Estimated by a model fitted to DFT

Task: estimate the ML-predicted HSE06 hybrid DFT result for As interstitial migration in hexagonal lanthanum oxide (q = +5).
Answer: migration barrier 2.01 eV

Q: What does ML-estimated HSE06 hybrid DFT give for Pd interstitial migration in zircon-type hafnium silicate (q = +1)?
A: The migration barrier is 0.46 eV.

Q: What does ML-estimated r2SCAN meta-GGA give for Be migration by the interstitial mechanism in Y3Al5O12 (space group Ia-3d) (garnet, charge +2)?
A: The migration barrier is 0.91 eV.

Task: estimate the ML-HSE06 hybrid DFT result for migration of the Ti_Be–V_Be pair in wurtzite beryllium oxide (q = 0).
Answer: migration barrier 2.32 eV

Task: estimate the ML-predicted r2SCAN meta-GGA result for Sb migration by the vacancy mechanism in CdTe (space group F-43m) (zinc-blende, on Cd's site, paired with a vacancy of Cd, charge +1).
Answer: migration barrier 1.66 eV

Task: estimate the ML-r2SCAN meta-GGA result for Mo migration by the vacancy mechanism in SiC (space group P63mc) (4H, on Si's site, paired with a vacancy of Si, charge 0).
Answer: migration barrier 5.14 eV

Q: What does ML-predicted r2SCAN meta-GGA give for migration of the S_C–V_C pair in rock-salt tantalum carbide?
A: The migration barrier is 3.71 eV.

Q: What does estimated r2SCAN meta-GGA give for Pd migration by the interstitial mechanism in Cu2O (space group Pn-3m) (cuprite, charge +1)?
A: The migration barrier is 0.57 eV.

Q: What does ML-predicted r2SCAN meta-GGA give for migration of the Na_B–V_B pair in zinc-blende boron nitride (q = -5)?
A: The migration barrier is 3.46 eV.

Task: estimate the ML-estimated r2SCAN meta-GGA result for migration of the H_N–V_N pair in WC-type tantalum nitride.
Answer: migration barrier 3.01 eV

Q: What does ML-estimated HSE06 hybrid DFT give for Sb interstitial migration in orthorhombic yttrium fluoride (q = +5)?
A: The migration barrier is 2.44 eV.

Q: What does ML-r2SCAN meta-GGA give for As migration by the vacancy mechanism in Rh (space group Fm-3m) (fcc, on Rh's site, paired with a vacancy of Rh)?
A: The migration barrier is 1.44 eV.

Q: What does ML-r2SCAN meta-GGA give for As migration by the vacancy mechanism in Y2O3 (space group Ia-3) (bixbyite, on O's site, paired with a vacancy of O, charge +1)?
A: The migration barrier is 2.23 eV.

Task: estimate the surrogate r2SCAN meta-GGA result for S interstitial migration in α-quartz silica (q = +2).
Answer: migration barrier 0.91 eV

Q: What does estimated HSE06 hybrid DFT give for vanadium interstitial migration in bulk 2H-molybdenum disulfide (q = +2)?
A: The migration barrier is 1.44 eV.

Task: estimate the estimated HSE06 hybrid DFT result for Sn interstitial migration in ordered zinc-blende GeSi (q = -1).
Answer: migration barrier 0.98 eV